# Approximate values from a learned model for materials that may not exist (not calculations)

formula, space group, system, method, remark, result
LaMg₂In₂ (001) surface, "I4/mmm, no. 139", -, ML-r2SCAN, -, work function 3.01 eV
melt-quenched amorphous Ge₂₈Te₄₇Se₂₅, -, -, ML-r2SCAN, a learned potential made the glass, static dielectric constant 17.8
Y₅Sn₃/GaN (0001̄) Schottky contact, -, -, ML-r2SCAN with HSE06 band edges, this method failed a lab check, electron barrier 0.69 eV
KMoWC₂N₂, "Cm, no. 8", -, ML-r2SCAN, -, estimated band gap 0.00 eV
Al₀.₂₅Ga₀.₇₅As₀.₂₅Sb₀.₇₅/In₀.₈₁₂₅Al₀.₁₈₇₅As₀.₆₈₇₅Sb₀.₃₁₂₅ heterojunction on a (001) InAs₀.₆₈₇₅P₀.₃₁₂₅ substrate, -, -, ML-HSE06 + spin-orbit coupling, this method failed a lab check, hole barrier from the first layer into the second 0.13 eV
GaNi on amorphous HfO2, -, -, ML-r2SCAN, a learned potential made the glass, unrelaxed work of separation 0.96 J/m²
CaBrF, R-3m, -, ML-HSE06, -, electronic permittivity 2.79
a-Ni₇₈Ga₁₀Si₈Pt₄, -, -, ML-r2SCAN, a learned potential made the glass, formation energy -0.12 eV/atom
Cu7GaAl6O14, P63/m, F on O's site, "an ML model of the study of a defect (r2SCAN, against HSE06's band edges, with one trapped carrier's self-interaction removed)", further charges may be stable, "defect's formation energy in mid-gap, under the growth that favours it 2.12 eV"
C₁₂H₁₀CuAs₁₂, "P1̄, no. 2", -, ML-HSE06, -, estimated band gap 1.08 eV
melt-quenched amorphous Bi₆₈Mo₂₂H₁₀ (2.312 g/cc), -, -, ML-r2SCAN+rVV10, a learned potential made the glass, Young's modulus 49.5 GPa
tetragonal BaS₃ (001)/cubic VN (100) interface, -, -, ML-r2SCAN+rVV10, this method failed a lab check, work of separation 0.70 J/m²
TlSnAsS₄ (320) surface, "Pna2₁, no. 33", from the bulk band edges, ML-r2SCAN+rVV10, -, ionization potential 5.30 eV
ZrCuGeSi, P4/nmm, (110) surface, an ML model of the study of adsorption in HSE06 (starting from r2SCAN's structures), -, adsorption energy of O by HSE06 -1.31 eV
Ba2SiS4, P21/m, (10-1) surface, ML-r2SCAN, -, ionization potential 4.50 eV
Ti₂Ir₃, "Cmcm, no. 63", -, ML-r2SCAN, -, shear modulus 107 GPa
Th₂TlH₄, "I4/mcm, no. 140", "thorium–thallium anti-site defect pair, charge: 0", ML-r2SCAN+rVV10, -, energy to exchange two nearby atoms 3.32 eV
Hg₃ZrS₂Cl₆, "P2₁/c, no. 14", "zirconium–sulfur anti-site defect pair, charge: 0", ML-r2SCAN+rVV10, -, energy to exchange two nearby atoms 3.84 eV
Ac3In2GaTe9, P-42c, at 300 K, ML-r2SCAN+rVV10, -, isotopically pure lattice thermal conductivity 0.73 W/(m K)
Zr7C, Pm-3, -, ML-r2SCAN, -, resistivity at 300 K 145 μΩ cm
Ga₂N, "I4̄2d, no. 122", -, ML-r2SCAN, -, estimated band gap 0.00 eV
DyHCl2, P63/mmc, at 300 K, ML-r2SCAN+rVV10, -, isotopically pure lattice thermal conductivity 12.5 W/(m K)
Tm₃B₅O₁₂, "Pmna, no. 53", "Be at the B position (Be_B), in the growth environment that most promotes this defect", ML-r2SCAN with HSE06 band edges, further charges may be stable, formation energy with Fermi level in mid gap -0.78 eV
melt-quenched amorphous 62.1HfO₂–26.9Sc₂O₃–11La₂O₃ (mol%), -, -, ML-r2SCAN with HSE06's shift, a learned potential made the glass; this method failed a lab check, estimated Tauc gap 5.44 eV